Learned estimates of DFT results for materials that may not exist

silver tantalate (AgTaO3) in R-3c, Cl_O by ML-HSE06 (remark: further charges may be stable) → E(+/0) - E_VBM 3.40 eV
Cd2TeSe in P-4m2, In on Cd's site by ML-HSE06 (remark: further charges may be stable) → E(+/0) - E_VBM 1.36 eV
MoTe2 in P-6m2, interstitial H by ML-HSE06 (remark: further charges may be stable) → E(+/0) - E_VBM 0.99 eV
Be2InSbN4 in Pmn21, O_N by ML-r²SCAN with HSE06 band edges (remark: further charges may be stable) → E(+/0) - E_VBM 2.39 eV
Sr6TiO8 in Fm-3m, Nb on Ti's site by ML-HSE06 (remark: further charges may be stable) → E(+/0) - E_VBM 4.07 eV
BaPdTe in I41md, I_Te by ML-r²SCAN+rVV10 with HSE06 band edges (remark: further charges may be stable) → E(+/0) - E_VBM 0.99 eV
WMoS4 in Amm2, interstitial H by ML-r²SCAN+rVV10 with HSE06 band edges (remark: further charges may be stable) → E(+/0) - E_VBM 0.97 eV
BaMg3(CO3)4 in R32, Cl_O by ML-r²SCAN with HSE06 band edges (remark: further charges may be stable) → E(+/0) - E_VBM 4.02 eV
InGa7As8 in F-43m, Sn_In by ML-r²SCAN with HSE06 band edges (remark: further charges may be stable) → E(+/0) - E_VBM 1.07 eV
Ag10Si4O13 in P-1, interstitial H by ML-r²SCAN with HSE06 band edges (remark: further charges may be stable) → E(+/0) - E_VBM 1.60 eV
yttrium indium oxide (YInO3) in P63cm, Zr_Y by ML-DD-RSH-CAM (remark: further charges may be stable) → E(+/0) - E_VBM 4.71 eV
Nb2SiO5 in C2/c, v_O by ML-r²SCAN with HSE06 band edges (remark: further charges may be stable) → E(+/0) - E_VBM 0.55 eV
Hf3TiO8 in P-1, Cr_Hf by ML-r²SCAN with HSE06 band edges (remark: further charges may be stable) → E(+/0) - E_VBM 1.48 eV
In8Ge4Se3S in I-4m2, Ge_In by ML-HSE06 (remark: further charges may be stable) → E(+/0) - E_VBM 0.47 eV
CsNb4Br11 in Pmma, S on Br's site by ML-r²SCAN+rVV10 with HSE06 band edges (remark: further charges may be stable) → E(+/0) - E_VBM 0.09 eV
AgBiSCl2 in Cmcm, v_S by ML-DD-RSH-CAM (remark: further charges may be stable) → E(+/0) - E_VBM 1.52 eV
RbBTe3 in P21/c, v_B by ML-HSE06 (remark: further charges may be stable) → E(+/0) - E_VBM 0.36 eV
NaNdO2 in C2, Na_Nd by ML-DD-RSH-CAM (remark: further charges may be stable; 4f levels left out) → E(+/0) - E_VBM 1.47 eV
CuAsO4 in C2/m, Sc on Cu's site by ML-r²SCAN+rVV10 with HSE06 band edges (remark: further charges may be stable) → E(+/0) - E_VBM 0.78 eV
Rb4ZnFeMoO7 in P-1, v_O by ML-r²SCAN with HSE06 band edges (remark: further charges may be stable) → E(+/0) - E_VBM 1.41 eV
Ba8Ca2YAs5O8 in Cm, v_O by ML-DD-RSH-CAM (remark: further charges may be stable) → E(+/0) - E_VBM 1.03 eV
ZnIn2SnP4 in Pmn21, Zn vacancy by ML-HSE06 (remark: further charges may be stable) → E(+/0) - E_VBM 0.48 eV
Bi2P4O13 in C2/c, Te_P by ML-r²SCAN with HSE06 band edges (remark: further charges may be stable) → E(+/0) - E_VBM 3.37 eV
uranium trioxide (UO3) in Pnma, Ta_U by ML-r²SCAN+rVV10 with HSE06 band edges (remark: further charges may be stable) → E(+/0) - E_VBM 1.25 eV